ML estimates for known or invented materials:

Calculations on amorphous tantalum titanium oxynitride (Ti/(Ta+Ti) = 0.22, N/(N+O) = 0.2) with ML-r²SCAN+rVV10 (remark: a learned potential made the glass) yield an E<sub>form</sub> of -2.74 eV per atom.

Calculations on Ga<sub>0.41</sub>W<sub>0.31</sub>Zr<sub>0.28</sub> glass with ML-r²SCAN+rVV10 (remark: a learned potential made the glass) yield an E<sub>form</sub> of -0.07 eV per atom.

With ML-r²SCAN+rVV10, we obtain for amorphous B-N-Si (17 at.% N and 16 at.% Si, balance B, density 2.422 g/cm³) (remark: a learned potential made the glass) an E<sub>form</sub> of -0.07 eV per atom.

With ML-r²SCAN+rVV10, we obtain for amorphous aluminum yttrium strontium oxynitride (Y/(Al+Y+Sr) = 0.36, Sr/(Al+Y+Sr) = 0.1, N/(N+O) = 0.47) (remark: a learned potential made the glass) an E<sub>form</sub> of -2.48 eV per atom.

Calculations on amorphous Se<sub>0.68</sub>Te<sub>0.13</sub>Ge<sub>0.12</sub>Nb<sub>0.07</sub> with ML-r²SCAN+rVV10 (remark: a learned potential made the glass) yield an E<sub>form</sub> of -0.14 eV per atom.

Calculations on amorphous Sb9Ga8Se83 with ML-r²SCAN+rVV10 (remark: a learned potential made the glass) yield an E<sub>form</sub> of -0.09 eV per atom.

With ML-r²SCAN+rVV10, we obtain for amorphous Se<sub>0.5</sub>Ge<sub>0.22</sub>Te<sub>0.18</sub>Sb<sub>0.1</sub> (remark: a learned potential made the glass) an E<sub>form</sub> of -0.13 eV per atom.

With ML-r²SCAN+rVV10, we obtain for amorphous Se<sub>0.47</sub>As<sub>0.44</sub>In<sub>0.09</sub> (remark: a learned potential made the glass) an E<sub>form</sub> of -0.11 eV per atom.

Calculations on amorphous Zr<sub>0.62</sub>Na<sub>0.38</sub>O<sub>1.43</sub> with ML-r²SCAN+rVV10 (remark: a learned potential made the glass) yield an E<sub>form</sub> of -3.26 eV per atom.

With ML-r²SCAN+rVV10, we obtain for amorphous Ga19Si15Te66 (remark: a learned potential made the glass) an E<sub>form</sub> of -0.11 eV per atom.

With ML-r²SCAN+rVV10, we obtain for amorphous silicon calcium oxynitride (Ca/(Si+Ca) = 0.3, N/(N+O) = 0.35) (remark: a learned potential made the glass) an E<sub>form</sub> of -2.42 eV per atom.

With ML-r²SCAN+rVV10, we obtain for amorphous Se<sub>0.52</sub>Sb<sub>0.22</sub>Si<sub>0.17</sub>S<sub>0.09</sub> (remark: a learned potential made the glass) an E<sub>form</sub> of -0.31 eV per atom.

With ML-r²SCAN+rVV10, we obtain for amorphous Ti<sub>0.41</sub>Ga<sub>0.22</sub>Ge<sub>0.21</sub>In<sub>0.16</sub>O<sub>1.81</sub> (remark: a learned potential made the glass) an E<sub>form</sub> of -2.48 eV per atom.

Calculations on amorphous Si-N (33 at.% N, balance Si, density 2.742 g/cm³) with ML-r²SCAN+rVV10 (remark: a learned potential made the glass) yield an E<sub>form</sub> of -0.44 eV per atom.

With ML-r²SCAN+rVV10, we obtain for amorphous B38H47N15 at 2.753 g/cm³ (remark: a learned potential made the glass) an E<sub>form</sub> of -0.06 eV per atom.

Calculations on amorphous Hf<sub>0.54</sub>Ti<sub>0.25</sub>Ta<sub>0.12</sub>Nb<sub>0.09</sub>O<sub>2.1</sub> with ML-r²SCAN+rVV10 (remark: a learned potential made the glass) yield an E<sub>form</sub> of -3.46 eV per atom.

With ML-r²SCAN+rVV10, we obtain for amorphous C<sub>0.72</sub>B<sub>0.23</sub>N<sub>0.05</sub> (density 2.849 g/cm³) (remark: a learned potential made the glass) an E<sub>form</sub> of 0.44 eV per atom.

Calculations on amorphous Se<sub>0.38</sub>Ge<sub>0.36</sub>As<sub>0.26</sub> with ML-r²SCAN+rVV10 (remark: a learned potential made the glass) yield an E<sub>form</sub> of -0.06 eV per atom.

Calculations on amorphous Se<sub>0.44</sub>S<sub>0.29</sub>Ti<sub>0.27</sub> with ML-r²SCAN+rVV10 (remark: a learned potential made the glass) yield an E<sub>form</sub> of -0.97 eV per atom.

Calculations on amorphous H at 3.044 g/cm³ with ML-r²SCAN+rVV10 (remark: a learned potential made the glass) yield an E<sub>form</sub> of -0.19 eV per atom.

With ML-r²SCAN+rVV10, we obtain for amorphous Ge5Te87Si8 (remark: a learned potential made the glass) an E<sub>form</sub> of 0.09 eV per atom.

Calculations on amorphous S<sub>0.59</sub>Se<sub>0.35</sub>Ge<sub>0.06</sub> with ML-r²SCAN+rVV10 (remark: a learned potential made the glass) yield an E<sub>form</sub> of 0.05 eV per atom.

With ML-r²SCAN+rVV10, we obtain for amorphous In39Al25Ga19Ta17 oxide (remark: a learned potential made the glass) an E<sub>form</sub> of -2.43 eV per atom.

With ML-r²SCAN+rVV10, we obtain for amorphous Ga47La30Sn17Zn6 oxide (remark: a learned potential made the glass) an E<sub>form</sub> of -2.48 eV per atom.